Calculated results with some random noise added

Within approximate HSE06, the Si_Hf-Si_Hf complex in polar orthorhombic HfO2 is found to have a thermodynamic charge transition level (+1/0) from the valence band of 1.31 eV. The Hf interstitial with charge +2 in GaAs (F-43m) (zinc-blende, unpaired electrons: 2) was studied in approximate r2SCAN (remark: The search reached its limit of time before it had tried every likely hop, so a lower path is likelier than usual; If the spin changes on the way, to 0 unpaired electrons, the barrier in r2SCAN could be as low as 0.98 eV; If the spin changes on the way, to 0 unpaired electrons, the barrier in HSE06 could be as low as 1.01 eV), where its hopping barrier for long-range diffusion (in all three dimensions) equals 1.33 eV. The Ge_Ga-Mg_Ga complex in wurtzite GaN was studied in approximate HSE06, where its binding energy, neutral complex from neutral partners equals 3.64 eV. Within approximate HSE06, substitutional Hf on the In site adjacent to the F_O substitutional defect in InGaZnO4 (P2/m) (an ordered alloy) is found to have an energy gain upon F_O(+1) + Hf_In(+1) → F_O–Hf_In(+2) of -0.1 eV. Within approximate HSE06, Hf on Al's site next to Hf on Al's site in α-Al2O3 is found to have a charge-neutral pair binding energy of 1.7 eV. Within approximate r2SCAN, diffusing Ge interstitials in charge state 0 in bixbyite Sc2O3 is found to have an activation energy for migration (in all three dimensions) of 1.57 eV. The O vacancy in cubic Y2O3 (Ia-3) was studied in approximate HSE06, where its thermodynamic +1/0 level above the valence band equals 3.87 eV. Mn on interstitial sites carrying total charge +2 in bulk 2H-WSe2 (unpaired electrons: 5) was studied in approximate r2SCAN, where its activation energy for migration (within the (0 0 1) plane) equals 0.33 eV. B on Si's site next to O on N's site in Si2N2O (Cmc21) was studied in approximate HSE06, where its binding energy evaluated at mid-gap equals 2.16 eV. Within approximate HSE06, the Ga_Al-Zr_Al complex in wurtzite AlN is found to have a transition level above valence band (0/-1) of 5.87 eV. The C_Si-Pt_Si pair in Si-I was studied in approximate HSE06, where its binding energy with pair and constituents neutral equals 1.22 eV. A nearest-neighbor pair of a H atom at an interstitial site and Li in place of one Zn atom in zinc-blende ZnSe (F-43m) was studied in approximate HSE06, where its transition level above valence band (0/-2) equals 2.16 eV.